Machine-learning estimates, not calculations

| Crystal | System | Method | Result |
|---|---|---|---|
| rhombohedral LaAlO3 | Cu_i-Li_i pair | estimated HSE06 | binding energy (positive if they attract) (Cu_i(-1) + Li_i(+1) → Cu_i–Li_i(0)) 0.6 eV |
| c-In2O3 | nearest-neighbour pair of B at a site normally held by In and a single Ti atom replacing In | ML-HSE06 | binding energy for E_F pinned at the conduction band's bottom 0.15 eV |